Machine-learning estimates, not calculations

P-3m1 BaMg2As2(0001) on P63/mmc WSe2(0001) by ML-estimated r2SCAN+rVV10 → work of separation 0.4 J/m²
I4/mcm Fe₂B(001)/Fm3̄m SrO(100) interface by ML-estimated r2SCAN+rVV10 (remark: this method failed a lab check: work of separation) → work of separation 2.2 J/m²
Fd3̄m YPt₂(111)/I4/mcm CoSn₂(110) interface by ML-estimated r2SCAN+rVV10 → work of separation 2.8 J/m²
C2/m AlNbO₄(001)/I4̄2d CuInS₂(101) interface by ML-estimated r2SCAN+rVV10 → work of separation 0.5 J/m²